| Compound | Symmetry | System | Method | Remark | Result |
|---|---|---|---|---|---|
| hexagonal MnOs$_{3}$B$_{8}$ | No. 194 | - | ML-PBEsol | - | bulk resistivity at room temperature 11.6 μΩ-cm |
| amorphous N$_{52}$H$_{28}$Nb$_{20}$ (1.984 g/cc) | - | - | ML-r2SCAN | a learned potential made the glass | DC dielectric constant 14.8 |
| trigonal Ra$_{3}$MgNb$_{2}$O$_{9}$ | No. 164 | vacancy on the Ra sublattice ($\mathrm{V_{Ra}}$), growth conditions giving the lowest defect formation energy | ML-r2SCAN with HSE06 band edges | further charges may be stable | formation energy for E$_{F}$ in the middle of the band gap 1.16 eV |
| cubic PbTi$_{3}$O$_{8}$ | No. 206 | - | ML-HSE06 | - | electronic part of the relative permittivity (ε$_{el}$) 6.22 |